formula; symmetry; theory; splitting of the top two valence bands [eV]
BaAg2TiSe2S2; #5; ML-r2SCAN+rVV10; 1.333
GdH2PO3; Pna21; ML-DFT (r2SCAN); 0.005
La3TaO4Se2F2; #62; ML-DFT (r2SCAN); 0.000
copper zinc gallium selenide (CuZn2GaSe4); #111; ML-DFT (r2SCAN); 0.000
HgPt2SeS2; #62; ML-r2SCAN+rVV10; 0.044
C6H6N2O3; #2; ML-r2SCAN+rVV10; 0.038
Be3(AsO4)2; #15; ML-DFT (r2SCAN); 0.002
NaLa3SiS7; P63; ML-DFT (r2SCAN); 0.002
Ga15H16O5; #29; ML-r2SCAN+rVV10; 0.004
C6H8Cl2N2Se; #13; ML-r2SCAN+rVV10; 0.002
Cs3AgAs2N2; #12; ML-r2SCAN+rVV10; 0.356
rubidium silver aluminum fluoride (Rb2AgAl3F12); #166; ML-DFT (r2SCAN); 0.000
Si2OS3; #148; ML-r2SCAN+rVV10; 0.043
Li2SnIn2Cl6; C2/m; ML-r2SCAN+rVV10; 0.842
lithium silver zirconium oxide (Li3AgZr2O6); #143; ML-DFT (r2SCAN); 0.016
francium bismuth iodide (Fr2BiI5); #62; ML-r2SCAN+rVV10; 0.001
SrLaAsO; #26; ML-r2SCAN+rVV10; 0.150
La2Si2O7; C2/m; ML-r2SCAN+rVV10; 0.111
Cs3AsS4; P-31m; ML-r2SCAN+rVV10; 0.003
rubidium thorium telluride (Rb2ThTe3); #12; ML-r2SCAN+rVV10; 0.002
TlAg16Ga7Al8S32; #82; ML-DFT (r2SCAN); 0.035
K6CuH2Cl2F4; #176; ML-r2SCAN+rVV10; 0.271
RbLi3LaTl2SnBr11; #12; ML-r2SCAN+rVV10; 0.517
Ni2As2O7; #12; ML-DFT (r2SCAN); 0.031